PuAl2Fe3Sn2Pd12 (P1) | ML-DFT-r2SCAN | elastic modulus c13 110 GPa